This document contains no calculations or measurements, only machine-learned estimates of what each named method would give. Some random noise has been added.

The entry for the Ba-S pair (Ba_Ti–S_O) in anatase (titanium(IV) oxide) records the ML-predicted DFT-HSE06 binding energy (neutral defects, isolated defects minus complex) as 0.94 eV.
For the (Nb_i–Au_i) defect complex in Ge, we find the ML-predicted DFT-HSE06 binding energy of the complex for neutral pair from neutral constituents (energy released on pairing) to be 1.76 eV.
Density functional theory with ML-predicted DFT-r2SCAN puts the relaxed separation energy per unit area for a layer of Be(0001) on a substrate of rhombohedral MoB2-structured MoB₂(101̄4) with 5.7 atoms of chlorine per square nanometre sandwiched between them (remark: not checked against measurements) at 0.3 J/m2.
ML-predicted r2SCAN+rVV10 predicts the relaxed separation energy per unit area for Fe(110) deposited over 8.0e14 boron atoms per square centimetre on rock salt-structured HfC(001) (remark: this method has passed no lab check, and failed one on pairs that react) to be 3.2 J/m2.
Based on ML-predicted DFT-r2SCAN, the interfacial segregation energy (energy at the preferred interface site, taking the semiconductor interior as zero) for the TiAl₃/Si(111) interface with an interstitial silver atom (remark: an idealized interface) is estimated at about -2.5 eV.
For a system consisting of Zn on Ce's site next to interstitial H in ceria (CeO2) (Fm-3m), the ML-predicted DFT-HSE06 binding energy (positive if they attract) (between neutral defects) is 4.1 eV.
For the relaxed separation energy per unit area for Cr(110) bonded to CrB-structured NbB(111) with titanium impurities at 8.1e14 cm⁻² in between (remark: not checked against measurements), the ML-predicted DFT-r2SCAN value is 3.43 J/m2.
We report the ML-predicted DFT-r2SCAN relaxed separation work (lower of the values for leaving the impurity on the film or on the substrate) for the Au(111)/HfO₂(1̄11) (baddeleyite type) interface with 2.3e14 sulfur atoms per square centimetre (remark: not checked against measurements) as about 0.2 J/m2.
If ML-predicted DFT-HSE06 is used for the Bi–S complex (BiO–SO) in monoclinic ZrO2, the resulting E_bind (> 0 is attractive) for neutral defects is 0.36 eV.
